Approximate values from a learned model.

Crystal; Space group; Case; Method; Remark; Result
RhTe/AlGaN2(000-1) stack; -; -; ML-r²SCAN; -; interface energy E_int 1.95 J/m^2
Mn2Co4N3O9; P-3; neutral vacancy on the Co sublattice (V_Co), Co-rich; ML-r2SCAN+U; -; E_form 2.48 eV
InAs0.625P0.375/GaAs0.4375Sb0.5625 on AlAs(001); -; -; ML-HSE06+SOC; this method failed a lab check; VBO (first layer − the second layer) -0.55 eV
Ni7Al2Ge2; Imm2; -; ML-r²SCAN; -; estimated VBM–CBM gap 0.00 eV
smirnite (Bi2O2(TeO3)); -; H interstitial (H_i), in the growth regime where the defect forms most readily; ML-r2SCAN+rVV10 with HSE06 band edges; further charges may be stable; defect formation energy at mid-gap 0.14 eV
Ba16AgCu15O24(011) surface; Cm; -; ML-r²SCAN; -; surface energy σ 0.57 J/m^2
Y3RuZn2(110) surface; Cmmm; -; ML-r²SCAN; -; surface energy σ 1.28 J/m^2
SrCuSbOSe2; P2_1/m; N-for-O substitution (N_O); ML-r2SCAN with HSE06 band edges; further charges may be stable; charge-state transition level (0/−) referenced to the VBM 0.03 eV